Machine-learning estimates, not calculations

Calculations on Cr3C2(101) [Pnma] on a Cu2ZnGeSe4(101) [I-42m] substrate with ML-predicted r2SCAN+rVV10 (remark: this method failed a lab check: work of separation) yield a work of separation of 2.62 J/m2.
Calculations on WC(10-10) [P-6m2] on an Ir3Ge7(100) [Im-3m] substrate with ML-predicted r2SCAN+rVV10 yield a work of separation of 3.02 J/m2.
Calculations on TaIr3(110) [Pm-3m] on a NbAs2(001) [C2/m] substrate with ML-predicted r2SCAN+rVV10 yield a work of separation of 4.22 J/m2.
Calculations on Ti2O(0001) [P-3m1] on a LaB6(111) [Pm-3m] substrate with ML-predicted r2SCAN+rVV10 yield a work of separation of 4.09 J/m2.
With ML-predicted r2SCAN+rVV10, we obtain for SrNb4O6(001) [P4/mmm] on a ZnTe(110) [F-43m] substrate (remark: this method failed a lab check: work of separation) a work of separation of 0.7 J/m2.
With ML-predicted r2SCAN+rVV10, we obtain for ScPt(110) [Pm-3m] on a ScRh3(110) [Pm-3m] substrate a work of separation of 3.76 J/m2.
Calculations on CaS(100) [Fm-3m] on a BaZrN2(001) [P4/nmm] substrate with ML-predicted r2SCAN+rVV10 yield a work of separation of 1.12 J/m2.
Calculations on Sb(0001) on Si2N2O(010) (sinoite structure) with ML-predicted r2SCAN+rVV10 (remark: this method failed its lab check) yield a work of separation of 0.52 J/m2.
Calculations on Pnma PdSi(101) on P21/c SrBiO3(010) with ML-predicted r2SCAN+rVV10 (remark: this method failed a lab check: work of separation) yield a work of separation of 2.1 J/m2.
Calculations on Ta4AlC3(0001) [P63/mmc] on a Ti(0001) [P63/mmc] substrate with ML-predicted r2SCAN+rVV10 yield a work of separation of 4.92 J/m2.
With ML-predicted r2SCAN+rVV10, we obtain for Fd-3m HfW2(111) on P-3m1 Pr2O2S(0001) (remark: this method failed a lab check: work of separation) a work of separation of 1.97 J/m2.
With ML-predicted r2SCAN+rVV10, we obtain for Cu3Al(001) [Pmmn] on a LaPb3(110) [Pm-3m] substrate a work of separation of 1.82 J/m2.